Approximate values from a learned model for materials that may not exist

melt-quenched amorphous hafnium zinc oxide (Hf₀.₆₇Zn₀.₃₃O₁.₆₇)
functional: ML-DFT-r2SCAN
remark: a learned potential made the glass
ε_s: 18.1

amorphous Si53Al47 oxynitride with 85% N
functional: ML-DFT-r2SCAN
remark: a learned potential made the glass
ε_s: 9.4

melt-quenched amorphous Nb-La-Ti-O (cation ratio Nb:La:Ti = 78:15:7)
functional: ML-DFT-r2SCAN
remark: a learned potential made the glass
ε_s: 24.0

amorphous Ge34Te47S19
functional: ML-DFT-r2SCAN
remark: a learned potential made the glass
ε_s: 19.7

amorphous B74Si26 oxide
functional: ML-DFT-r2SCAN
remark: a learned potential made the glass
ε_s: 3.64

amorphous Si62Ta20B18 oxide
functional: ML-DFT-r2SCAN
remark: a learned potential made the glass
ε_s: 5.42

melt-quenched amorphous Sr₄₆.₄Zr₇.₆O₁₅.₂N₃₀.₉
functional: ML-DFT-r2SCAN
remark: a learned potential made the glass
ε_s: 16.0

amorphous Si73Zr14La13 oxide
functional: ML-DFT-r2SCAN
remark: a learned potential made the glass
ε_s: 7.44

melt-quenched amorphous SiN₀.₁₃₆ (mass density 2.488 g cm⁻³)
functional: ML-DFT-r2SCAN
remark: a learned potential made the glass
ε_s: 17.4

melt-quenched amorphous lanthanum yttrium hafnium oxide (La₀.₆₁Y₀.₂₆Hf₀.₁₃O₁.₅₆₅)
functional: ML-DFT-r2SCAN
remark: a learned potential made the glass
ε_s: 23.8

melt-quenched amorphous lanthanum tantalum oxide (La₀.₆₉Ta₀.₃₁O₁.₈₁)
functional: ML-DFT-r2SCAN
remark: a learned potential made the glass
ε_s: 23.3

amorphous Zr61Ge39 oxide
functional: ML-DFT-r2SCAN
remark: a learned potential made the glass
ε_s: 16.0

melt-quenched amorphous Si₃₄.₈Al₃O₃₈.₆N₂₃.₆
functional: ML-DFT-r2SCAN
remark: a learned potential made the glass
ε_s: 5.82

amorphous Ag oxynitride with 26% N
functional: ML-DFT-r2SCAN
remark: a learned potential made the glass
ε_s: 19.1

melt-quenched amorphous hafnium lanthanum silicon tantalum oxide (Hf₀.₃La₀.₂₄Si₀.₂₃Ta₀.₂₃O₁.₉₉₅)
functional: ML-DFT-r2SCAN
remark: a learned potential made the glass
ε_s: 15.8

melt-quenched amorphous Se-S-Al (27 at.% S and 22 at.% Al, balance Se)
functional: ML-DFT-r2SCAN
remark: a learned potential made the glass
ε_s: 8.5